crystal, space group, functional, hole effective mass [m0]
trigonal TiMn2O6, P-31m, ML-r2SCAN+U+rVV10, 2.6
Al2OTe2, P-3m1, ML-r2SCAN+rVV10, 0.7